Machine-learning estimates, not calculations

tetragonal MoSi2(110) on an orthorhombic BiNbO4(010) substrate
functional: ML-r²SCAN+rVV10
remark: this method failed a lab check: work of separation
work of separation: 0.6 J/m²

Pm-3m HoRh(111) on Pm-3m ZrRu(110)
functional: ML-r²SCAN+rVV10
work of separation: 3.51 J/m²

tetragonal MoO2(001) on a tetragonal InBi(001) substrate
functional: ML-r²SCAN+rVV10
work of separation: 1.04 J/m²

monoclinic V2O5(001) on a hexagonal K3Bi(10-10) substrate
functional: ML-r²SCAN+rVV10
work of separation: 1.5 J/m²

hexagonal C(0001) on a cubic Laves phase PrMg2(111) substrate
functional: ML-r²SCAN+rVV10
work of separation: 0.83 J/m²

orthorhombic PtSi(100) on a body-centered cubic Nb(110) substrate
functional: ML-r²SCAN+rVV10
work of separation: 4.05 J/m²

cubic LaTe(100) on a half-Heusler ZrCoBi(110) substrate
functional: ML-r²SCAN+rVV10
remark: this method failed a lab check: work of separation
work of separation: 1.29 J/m²

trigonal CaMg2N2(0001) on a cubic Na2Se(111) substrate
functional: ML-r²SCAN+rVV10
work of separation: 0.37 J/m²

orthorhombic Ti3B4(001) on a tetragonal Hf3Ge2(111) substrate
functional: ML-r²SCAN+rVV10
work of separation: 3.36 J/m²

CuAu(101) on Y-ended YB2(11−21) (aluminium diboride structure)
functional: ML-r²SCAN+rVV10
remark: this method has passed no lab check, and failed one on pairs that react
work of separation: 2.51 J/m²

Fddd SrN6(011) on P-3m1 La2O2Se(01-11)
functional: ML-r²SCAN+rVV10
work of separation: 0.42 J/m²

R-3m RbSmS2(0001) on P-3m1 SrMg2N2(0001)
functional: ML-r²SCAN+rVV10
work of separation: 0.21 J/m²

Immm Nb3B4(001) on Im-3m Ta(110)
functional: ML-r²SCAN+rVV10
work of separation: 4.52 J/m²

tetragonal TiH2(112) on a tetragonal PdS(100) substrate
functional: ML-r²SCAN+rVV10
remark: this method failed a lab check: work of separation
work of separation: 2.36 J/m²

hexagonal ZnO(0001)A on an orthorhombic AlInN2(010) [wurtzite (10-10)] substrate
functional: ML-r²SCAN+rVV10
work of separation: 2.48 J/m²

orthorhombic NiGe(001) on a tetragonal WO3(001) substrate
functional: ML-r²SCAN+rVV10
remark: this method failed a lab check: work of separation
work of separation: 0.72 J/m²

cubic NiAl(110) on a full-Heusler Co2FeGa(100) substrate
functional: ML-r²SCAN+rVV10
work of separation: 3.55 J/m²

hcp Er(0001) on a rutile-type IrO2(101) substrate
functional: ML-r²SCAN+rVV10
work of separation: 5.81 J/m²

cubic ZrRh3(111) on a cubic KBr(100) substrate
functional: ML-r²SCAN+rVV10
remark: this method failed a lab check: work of separation
work of separation: 0.68 J/m²

δ-TaNi3(001) on a tetragonal GeO2(101) substrate
functional: ML-r²SCAN+rVV10
remark: this method failed a lab check: work of separation
work of separation: 2.55 J/m²

Pm-3m SmRh(110) on Pm-3m YZn(111)
functional: ML-r²SCAN+rVV10
work of separation: 2.62 J/m²

La(001)/CuAl2-structured Ni2B(112) interface
functional: ML-r²SCAN+rVV10
remark: this method has passed no lab check, and failed one on pairs that react
work of separation: 3.76 J/m²

cubic SrTl(111) on a cubic LaPd3(111) substrate
functional: ML-r²SCAN+rVV10
work of separation: 2.27 J/m²

hexagonal close-packed Lu(10-11) on a MAX-phase Ti2GaN(0001) substrate
functional: ML-r²SCAN+rVV10
work of separation: 3.38 J/m²

tetragonal NbRu(101) on a cubic LuPd(100) substrate
functional: ML-r²SCAN+rVV10
work of separation: 3.5 J/m²

Fm-3m Al(110) on P4/nmm LaSF(101)
functional: ML-r²SCAN+rVV10
remark: this method failed a lab check: work of separation
work of separation: 0.83 J/m²

rhombohedral NiS(11-20) on an orthorhombic CoGe2(110) substrate
functional: ML-r²SCAN+rVV10
work of separation: 2.14 J/m²

Ni(001)/Al-terminated aluminium diboride-structured AlB2(0001) interface
functional: ML-r²SCAN+rVV10
remark: this method has passed no lab check, and failed one on pairs that react
work of separation: 5.22 J/m²

CsCl-type HoRh(100) on a body-centered cubic Li(100) substrate
functional: ML-r²SCAN+rVV10
work of separation: 2.43 J/m²

rock-salt ThGe(100) on a tetragonal CrO2(100) substrate
functional: ML-r²SCAN+rVV10
work of separation: 2.54 J/m²

hexagonal Tm(0001) on a hexagonal Ho(0001) substrate
functional: ML-r²SCAN+rVV10
work of separation: 2.53 J/m²

monoclinic Ni3Sn4(20-1) on a monoclinic Zn2V2O7(110) substrate
functional: ML-r²SCAN+rVV10
remark: this method failed a lab check: work of separation
work of separation: 0.79 J/m²